Values estimated by a neural network for real and hypothetical materials (not first-principles results)

ML-r²SCAN predicts that the amorphous SiO2/HfO2 interface modified by an oxide layer of 50 at.% B and 50 at.% Tc on a cation basis (remark: a learned potential made the glass; this method failed a lab check; the HfO2 is largely crystalline) has a Vth shift of -0.25 V.
an ML model of the study of adsorption in HSE06+D4 (starting from r2SCAN's structures) gives the (100) face of Cu5Mg6Rh (space group Cmmm) an adsorption energy of hydrogen from HSE06 with the D4 dispersion correction of -0.7 eV.
ML-r2SCAN+rVV10 gives the (010) face of Ca3P4 (space group Fdd2) (from the bulk band edges) an IP of 3.8 eV.
ML-r²SCAN predicts that As2Cr7FeRh4V4 (space group P4/nmm) has a G of 87 GPa.
ML-r2SCAN+rVV10 predicts that AsCsS3 (space group Aem2) (remark: without LO-TO splitting) has an ω_max(Γ) of 468 1/cm.
ML-r²SCAN predicts that amorphous SrO0.752N0.165 (remark: a learned potential made the glass) has a low-frequency dielectric constant of 15.
ML-r²SCAN predicts that O12Pu4V (space group P1) has an average electron effective mass of 6 m_0.
ML-r2SCAN+rVV10 with HSE06 band edges gives Li on Zn's site in Zn2Sn2As3P (space group C2) (remark: further charges may be stable) a (0/−) defect level above the top of the valence band of 0.0 eV.